Calculated results with some random noise added

Q: What does approximate r2SCAN give for interstitial vanadium diffusion in La2O3 [P-3m1, No. 164] (hexagonal, q = +5) (remark: The lowest form's or the saddle's largest moves, in the smaller cell and then in HSE06, add up to over 0.8 Å, so HSE06's value is less sure)?
A: The 2D migration barrier in the (0 0 1) plane is 1.24 eV.

Q: What does approximate HSE06 give for the Si–Cu complex (Si(Hf)–Cu(i)) in monoclinic HfO2 [P21/c, No. 14]?
A: The pairing energy (neutral defects, positive if bound) is 1.56 eV.

Q: What does approximate HSE06 give for the Au–In complex (Au(Si)–In(Si)) in diamond cubic Si?
A: The pairing energy (Au(Si)× + In(Si)′ -> (Au(Si)–In(Si))′, positive if bound) is 0.78 eV.

Task: estimate the approximate HSE06 result for the C–Y complex (C(O)–Y(Hf)) in ordered Hf0.5Zr0.5O2 [Pc, No. 7] (an ordered alloy).
Answer: double acceptor level (1−/2−) above Ev 3.66 eV

Task: estimate the approximate HSE06 result for the vacancy–H complex (V(O)–H(i)) in beta-Ga2O3 (remark: the atom fills the vacancy).
Answer: pairing energy (neutral defects, positive if bound) 0.34 eV

Q: What does approximate HSE06 give for the As–As complex (As(Te)–As(Te)) in zincblende CdTe (remark: the host may rearrange around As_Te(+1))?
A: The pairing energy (As(Te)• + As(Te)• -> (As(Te)–As(Te))••, positive if bound) is 0.78 eV.

Q: What does approximate HSE06 give for the Na–Li complex (Na(Zn)–Li(i)) in wurtzite ZnO (remark: a level of Na_Zn may be missing)?
A: The pairing energy (Na(Zn)′ + Li(i)• -> (Na(Zn)–Li(i))×, positive if bound) is 0.79 eV.

Q: What does approximate HSE06 give for the F–vacancy complex (F(S)–V(S)) in 2H-MoS2?
A: The acceptor ionization energy (0/1−) is 1.05 eV.

Task: estimate the approximate r2SCAN result for migration of the P(Te)–V(Te) pair in ZnTe [F-43m, No. 216] (zinc-blende, q = -1).
Answer: migration barrier for 3D percolation 2.12 eV

Q: What does approximate HSE06 give for the vacancy–vacancy complex (V(O)–V(O)) in rutile GeO2 (remark: at or just beyond a band edge in HSE06)?
A: The transition level (0/2−) above Ev is 4.41 eV.

Task: estimate the approximate HSE06 result for a Mn substitutional on Al (Mn(Al)) in wurtzite AlN [P63mc, No. 186].
Answer: double donor level (2+/1+) above Ev 0.58 eV

Q: What does approximate HSE06 give for the Ga–Si complex (Ga(Zr)–Si(Zr)) in baddeleyite (ZrO2)?
A: The pairing energy (neutral defects, positive if bound) is 0.45 eV.